Estimates, from a fitted model

Columns: ML-estimated Debye characteristic temperature [kelvin]; ML-estimated thermal conductivity λ [W m⁻¹ K⁻¹]; ML-estimated melting temperature T_m [kelvins]; ML-estimated formation energy [eV/atom]
Zn$_{10}$As$_7$Ag, 267, 1.64, 1207, -0.25
HoCd, 216, 20.5, 1462, -0.40
BaCo2, 169, 8.3, 1094, 0.14
Bi$_2$Zn$_3$, 158, 1.81, 727, -0.02
Nb$_{20.4}$C$_{4.275}$Ru$_{1.425}$Ge$_{3.9}$, 414, 13.8, 2281, -0.47
calcium thiosilicate, 346, 2.56, 1597, -1.80
MnCrP, 524, 8.1, 1590, -0.56
Ba$_2$Sr$_2$ZnP$_2$O$_2$ [I4/mmm], 265, 1.38, 1636, -1.90